Estimates, from a fitted model

compound | ML-estimated C33 [GPa]
In₀.₈Sc₀.₂N: 224